Rough figures, taken from calculations and perturbed at random.

Turning to the Ge/Si(110) heterojunction with In on an interfacial Ge or Si site (incorporated dose: 1.59x10^14 at/cm2), the approximate HSE06 energy with respect to the main interfacial site when replacing Ge in the germanium interior amounts to about -0.1 eV.
For the fluorine–nitrogen complex (F_O–N_O) in zircon-type ZrSiO4, the metastable (4+/3+) thermodynamic transition level above the valence band edge expected from approximate HSE06 is 0.8 eV.
For F migration by the vacancy mechanism in GeO2 (P42/mnm, rutile, on O's site, paired with a vacancy of O, charge +3) (remark: The guest and the vacancy have formal charges of one sign, so they may repel, and be kept together only by the definition), we find the approximate HSE06 migration barrier along [0 0 1] to be 2.05 eV.
Approximate r²SCAN bulk-to-interface segregation energy ΔE_seg (GaN bulk reference) for P in place of N at the interface of In0.25Ga0.75N on GaN(0001) (2.85×10¹⁴ per cm²): about -0.36 eV.
For the Eb for neutral pair from neutral constituents (energy cost of separating the pair) of the silver–tin complex (Ag_Zn–Sn_Zn) in wurtzite zinc oxide (P63mc, no. 186), approximate HSE06 yields about 2.5 eV.
Note that the approximate r²SCAN+rVV10 with HSE06 band edges electron injection barrier for niobium pentoxide (100) (B-type pentoxide structure) with a palladium (001) overlayer is about 0.30 eV.
In approximate HSE06+SOC, the ΔΦBn associated with the Se-doped a-Ti0.62(Si,Ge)0.38/Si0.5Ge0.5 contact (sample 4, dopant on Ge site 3 in plane 3, with 3 Ge and 1 Si neighbors) is about -0.43 eV.
